Estimated by a model fitted to DFT

According to ML-estimated HSE06, a complex of substitutional W on the B site and one Hf atom in place of a host B atom at nearest-neighbour separation in cubic BN has a binding energy for Hf_B(0) + W_B(0) → Hf_B–W_B(0) of 2.05 eV.
According to estimated HSE06, the Cu_Si-Cu_i complex in α-quartz SiO2 has a fixed-charge binding energy for Cu_Si(-3) + Cu_i(+1) → Cu_Si–Cu_i(-2) of 3.63 eV.
According to estimated HSE06, substitutional tungsten on the hafnium sublattice paired with a sodium interstitial in Hf0.5Zr0.5O2 in hafnia's polar orthorhombic form, with Hf and Zr in alternate (001) planes has a defect-pair binding energy for W_Hf(+2) + Na_i(+1) → W_Hf–Na_i(+3) of 0.02 eV.
At the ML-predicted HSE06 level, Mn at a site normally held by Al paired with an interstitial H atom at nearest-neighbour distance in wurtzite AlN (remark: shallow levels aren't counted) shows a +2/+1 level, VBM-referenced of 0.48 eV.
According to ML-predicted HSE06, the 1NN complex of Mo occupying one Ga site with substitutional Hf on the Ga site in beta-Ga2O3 (remark: shallow levels aren't counted) has a transition level above valence band (+2/+1) of 2.75 eV.
At the ML-HSE06 level, the Co interstitial directly beside a single Mn interstitial in zinc-blende InP shows a charge-conserving binding energy for Co_i(+1) + Mn_i(0) + e⁻ → Co_i–Mn_i(0) of 0.33 eV.
According to estimated HSE06, the Ca_Be-Zr_Be complex in wurtzite BeO (remark: shallow levels aren't counted) has a distance of the +2/+1 level below the conduction band of 3.75 eV.
At the estimated HSE06 level, diffusing Mn interstitials in the +2 charge state in Al2O3 (corundum) shows an energy barrier for diffusion (excluding formation) of 3.35 eV.
At the estimated HSE06 level, N on O's site next to interstitial Na in wurtzite ZnO (remark: shallow levels aren't counted) shows a location of ε(+4/+1) above the valence band edge of 0.07 eV.
According to estimated HSE06, Si on C's site next to Sn on C's site in 4H-SiC in P63mc (remark: shallow levels aren't counted) has a +2/+1 ionization level above the VBM of 0.8 eV.
At the ML-predicted HSE06 level, the Cl_O-Te_O complex in hexagonal La2O3 shows a binding energy (attraction positive) for Cl_O(+1) + Te_O(+2) → Cl_O–Te_O(+3) of 0.36 eV.
According to estimated HSE06, Re migration by the interstitial mechanism in Si3N4 in P63/m (β-phase, charge +2) has an activation energy for migration of 0.93 eV.
According to ML-predicted HSE06, boron migration by the interstitial mechanism in GeO2 in P42/mnm (rutile, charge +3) has a migration enthalpy of 1.02 eV.
At the estimated HSE06 level, a complex of P on the Si site and a Mn interstitial in SiGe, ordered as zinc blende (the real alloy is random) shows a binding energy in the neutral charge state of 0.4 eV.
According to ML-r2SCAN, As_int in charge state -1 in bulk 2H-WS2 has a hopping barrier for long-range diffusion of 0.99 eV.
At the ML-estimated HSE06 level, the first-neighbour pair formed by the Cl_i defect and substitutional Ge on the Si site in Si-I shows a binding energy in the neutral charge state of -0.05 eV.